Estimated by a model fitted to DFT

Within ML-r2SCAN+rVV10, a Pm$\bar{3}$m LaZn(100)/R$\bar{3}$m B$_{6}$O(10$\bar{1}$1) junction (remark: this method failed a lab check: work of separation) is found to have a W$_{sep}$ of 3.5 J m⁻². Within ML-r2SCAN+rVV10, a R$\bar{3}$c Ti$_{2}$O$_{3}$(11$\bar{2}$0)/C2/m Pt$_{3}$Si(11$\bar{1}$) junction is found to have a W$_{sep}$ of 2.6 J m⁻². Within ML-r2SCAN+rVV10, a P4/mbm Ta$_{3}$B$_{2}$(111)/I$\bar{4}$2d CuBSe$_{2}$(101) junction (remark: this method failed a lab check: work of separation) is found to have a W$_{sep}$ of 2.6 J m⁻². Within ML-r2SCAN+rVV10, a P6/mmm LaGa$_{2}$(0001)/Fm$\bar{3}$m MnO(100) junction (remark: this method failed a lab check: work of separation) is found to have a W$_{sep}$ of 1.4 J m⁻².